Surrogate-model predictions

| crystal | symmetry | case | theory | remark | transition level above valence band (0/-2) [eV] |
|---|---|---|---|---|---|
| polar orthorhombic HfO2 | Pca21, #29 | Lu–Al defect pair (LuHf–AlHf) | surrogate HSE06 | shallow levels aren't counted | 1.44 |